Wherever a method is named below, the value is a machine-learned estimate of what it would give, not a calculation or measurement. Some random noise has been added.

For Te on the O site neighboring vanadium in an interstitial position in alpha-quartz silica, we find the ML-estimated HSE06 E_b for neutral defects (positive = bound) to be -0.1 eV.
The ML-estimated HSE06 data give the pairing energy (neutral pair from neutral constituents, > 0 is attractive) for a complex of a substitutional vanadium impurity at the B site and a Sc interstitial defect in h-BN as 2.86 eV.
Result for a pair made of lanthanum at the gallium position and a palladium interstitial defect (La(Ga)–Pdᵢ) in GaN, ML-estimated HSE06 level, pair binding energy (neutral defects, isolated defects minus complex): 0.9 eV.
Note that the ML-estimated HSE06 binding energy Eb (neutral defects, isolated defects minus complex) for a defect pair of an interstitial Zr atom and S on the P site in zinc-blende InP is about -0.1 eV.
For the E_bind (neutral defects, positive = bound) of interstitial C next to interstitial Hf in 2H-WS2 (P63/mmc), ML-estimated HSE06 yields 2.6 eV.
The binding energy of the complex (energy cost of separating the pair) for neutral defects obtained with ML-estimated HSE06 for a titanium interstitial complexed with a zinc interstitial (Ti_i–Zn_i) in 3C-SiC (#216) is 0.9 eV.
The entry for Co on Si's site next to interstitial Ag in 4H-SiC (P63mc) records the ML-estimated HSE06 binding energy (positive if they attract) (between neutral defects) as 4.68 eV.
For the complex formed by indium replacing hafnium and ruthenium replacing hafnium (InHf–RuHf) in o-hafnium oxide (#29), the binding energy (energy released on pairing) for neutral defects at the ML-estimated HSE06 level of theory is 0.91 eV.
Density functional theory with ML-estimated HSE06 puts the pairing energy (positive = bound) for neutral defects for a complex of a Li-for-Zn substitution and an As-for-Te substitution ($\mathrm{Li_{Zn}}$–$\mathrm{As_{Te}}$) in cubic zinc telluride at about 0.1 eV.
This section concerns the As_O-Feᵢ associate in α-quartz GeO₂ (P3₁21, trigonal), whose Eb for neutral defects (positive means attraction) in ML-estimated HSE06 is 2.8 eV.
Based on ML-estimated HSE06, the binding energy (positive if they attract) (between neutral defects) for a vacancy–Co defect pair (V_As–Co_i) in CuAu-type In0.5Ga0.5As (an ordered alloy) is estimated at 1.7 eV.
The value we adopt for the ML-estimated HSE06 binding energy (positive if they attract) (between neutral defects) of the complex formed by ruthenium in an interstitial position and a missing nitrogen atom (Ru_i–v_N) in wurtzite gallium nitride is 3.5 eV.
Turning to N on O's site next to interstitial C in ZrSiO4 (I41/amd), the ML-estimated HSE06 binding energy Eb (energy released on pairing) for neutral pair from neutral constituents amounts to about 2.9 eV.
If you need the E_bind (energy released on pairing) for neutral pair from neutral constituents for a Te dopant on a Sb site next to a Sc dopant on a Ga site in zincblende gallium antimonide, ML-estimated HSE06 gives about 1.3 eV.
The table lists the ML-estimated HSE06 pairing energy for neutral pair from neutral constituents (energy released on pairing) for a vacancy of O next to interstitial B in theta-Al2O3 (C2/m) as 3.3 eV.
